Output of a DFT surrogate for real and hypothetical materials (not first-principles results)

Calculations on NdAsO8S2 (space group P2_1/m) with ML-r²SCAN (remark: 4f levels left out) yield an estimated electronic band gap of 4.59 eV.